Estimates for ideal, clean interfaces

Task: estimate the ML-r2SCAN+rVV10 result for Mg2SiO4(101) (Pnma) grown on Ba2ZnN2(001) (I4/mmm).
Answer: work of separation 1.73 J/m2

Task: estimate the ML-r2SCAN+rVV10 result for NiS(11-20) (R3m) grown on Be(0001) (P63/mmc).
Answer: work of separation 1.89 J/m2

Task: estimate the ML-r2SCAN+rVV10 result for Cr3C2(001) (Pnma) grown on Ag2O3(110) (Fdd2) (remark: this method failed a lab check: work of separation).
Answer: work of separation 6.33 J/m2

Q: What does ML-r2SCAN+rVV10 give for Pm-3m ZrRu(110) on P-3m1 Ho2O2Se(0001) (remark: this method failed a lab check: work of separation)?
A: The work of separation is 2.03 J/m2.

Task: estimate the ML-r2SCAN+rVV10 result for ZrO2(110) (Fm-3m) grown on Cu2SiS3(010) (Cc).
Answer: work of separation 1.86 J/m2

Task: estimate the ML-r2SCAN+rVV10 result for Sr2B2O5(001) (P21/c) grown on LaAlO3(11-20) (R-3c).
Answer: work of separation 1.33 J/m2

Task: estimate the ML-r2SCAN+rVV10 result for ZnSnAs2(110) (I-42d) grown on Cu2CdSiTe4(110) (I-42m).
Answer: work of separation 0.82 J/m2

Task: estimate the ML-r2SCAN+rVV10 result for Zr3Al3C5(0001) (P63/mmc) grown on Rh(111) (Fm-3m).
Answer: work of separation 4.47 J/m2

Task: estimate the ML-r2SCAN+rVV10 result for Zr5Al3C(0001) (P63/mcm) grown on GeSb2Te4(0001) (R-3m) (remark: this method failed a lab check: work of separation).
Answer: work of separation 2.14 J/m2

Q: What does ML-r2SCAN+rVV10 give for Fm-3m Co2MnSi(110) on P63/mmc AuSn(0001)?
A: The work of separation is 2.43 J/m2.

Task: estimate the ML-r2SCAN+rVV10 result for P6/mmm YbSi2(10-11) on Im-3m Cr(100).
Answer: work of separation 2.53 J/m2

Task: estimate the ML-r2SCAN+rVV10 result for Mg(0001) (P63/mmc) grown on YCu5(10-10) (P6/mmm).
Answer: work of separation 1.97 J/m2

Task: estimate the ML-r2SCAN+rVV10 result for Sb2TeSe2(0001) (R3m) grown on ThO2(111) (Fm-3m).
Answer: work of separation 0.43 J/m2

Task: estimate the ML-r2SCAN+rVV10 result for OsAs2(010) (Pnnm) grown on GaP(100) (F-43m).
Answer: work of separation 1.63 J/m2

Q: What does ML-r2SCAN+rVV10 give for Zr9S2(101) (I41/amd) grown on ZnSnF6(01-12) (R-3) (remark: this method failed a lab check: work of separation)?
A: The work of separation is 3.25 J/m2.

Task: estimate the ML-r2SCAN+rVV10 result for Pm-3m NdCd(111) on P42/n Ag4SiO4(110) (remark: this method failed a lab check: work of separation).
Answer: work of separation 3.22 J/m2

Q: What does ML-r2SCAN+rVV10 give for LaPd3(110) (Pm-3m) grown on Nb2Se(001) (C2/m)?
A: The work of separation is 1.87 J/m2.

Q: What does ML-r2SCAN+rVV10 give for Ca(111) (Fm-3m) grown on W2C(010) (Pbcn)?
A: The work of separation is 3.01 J/m2.

Q: What does ML-r2SCAN+rVV10 give for AuSn4(010) (Ccce) grown on Nb3B2(100) (P4/mbm)?
A: The work of separation is 2.84 J/m2.

Q: What does ML-r2SCAN+rVV10 give for R3m MoS2(0001) on Pnma LaGaO3(001)?
A: The work of separation is 0.41 J/m2.

Task: estimate the ML-r2SCAN+rVV10 result for P63/mmc C(0001) on P212121 GeF2(011) (remark: this method failed a lab check: work of separation).
Answer: work of separation 0.21 J/m2

Q: What does ML-r2SCAN+rVV10 give for P63/mmc Ti3Al(10-10) on I4/mmm NbPd3(101)?
A: The work of separation is 5.02 J/m2.

Q: What does ML-r2SCAN+rVV10 give for CuPN2(110) (I-42d) grown on GeSe(100) (Pnma)?
A: The work of separation is 0.65 J/m2.

Task: estimate the ML-r2SCAN+rVV10 result for MgMoN2(10-12) (P63/mmc) grown on KAuO2(011) (Pmmm).
Answer: work of separation 0.78 J/m2

Task: estimate the ML-r2SCAN+rVV10 result for Pnma Pd3B(001) on Fm-3m K2Pt(110) (remark: this method failed a lab check: work of separation).
Answer: work of separation 1.65 J/m2

Task: estimate the ML-r2SCAN+rVV10 result for TiRe(110) (Pm-3m) grown on TaRuSb(110) (F-43m) (remark: this method failed a lab check: work of separation).
Answer: work of separation 5.12 J/m2

Q: What does ML-r2SCAN+rVV10 give for TmTl(100) (Pm-3m) grown on Ir3Si(001) (I4/mcm)?
A: The work of separation is 4.62 J/m2.

Q: What does ML-r2SCAN+rVV10 give for P4/mbm Mo3B2(110) on P63/mmc Ru(10-11)?
A: The work of separation is 6.12 J/m2.

Q: What does ML-r2SCAN+rVV10 give for PbSe(111) (Fm-3m) grown on CdS(11-20) (P63mc)?
A: The work of separation is 0.42 J/m2.

Q: What does ML-r2SCAN+rVV10 give for P-3m1 Ni2In3(10-10) on P42/nmc ZrO2(100) (remark: this method failed a lab check: work of separation)?
A: The work of separation is 1.17 J/m2.

Q: What does ML-r2SCAN+rVV10 give for ScGe(001) (Cmcm) grown on PbTi3O7(001) (P21/m) (remark: this method failed a lab check: work of separation)?
A: The work of separation is 1.44 J/m2.

Task: estimate the ML-r2SCAN+rVV10 result for TiAl3(001) (I4/mmm) grown on GaP(100) (F-43m) (remark: this method failed a lab check: work of separation).
Answer: work of separation 2.88 J/m2